Machine-learning estimates, not calculations

ZrB2(0001) [P6/mmm] on K(110) [Im-3m] was studied in estimated r2SCAN+rVV10, where its work of separation equals 1.5 J/m². Within estimated r2SCAN+rVV10, Tl(0001) on MoB2(10−14) (rhombohedral MoB2 structure) (remark: this method has passed no lab check, and failed one on pairs that react) is found to have a work of separation of 1.6 J/m². ZnGa2O4(110) [Fd-3m] on AlAs(110) [F-43m] was studied in estimated r2SCAN+rVV10, where its work of separation equals 1.7 J/m². P4/mmm FePt(001) on P4/mmm MnGa(001) was studied in estimated r2SCAN+rVV10, where its work of separation equals 5.6 J/m². Within estimated r2SCAN+rVV10, AlO2H(100) [Pnma] on RuAs2(010) [Pnnm] is found to have a work of separation of 0.3 J/m². Within estimated r2SCAN+rVV10, Y(0001) on orthorhombic perovskite-type YAlO3(010) (remark: this method failed a lab check: a work of adhesion's change between two substrates) is found to have a work of separation of 3.2 J/m². I4/mmm La2O2Te(101) on Fm-3m SrF2(111) was studied in estimated r2SCAN+rVV10, where its work of separation equals 0.5 J/m². V2C(110) [Pbcn] on Ca2Si(001) [Pnma] was studied in estimated r2SCAN+rVV10 (remark: this method failed a lab check: work of separation), where its work of separation equals 2.4 J/m².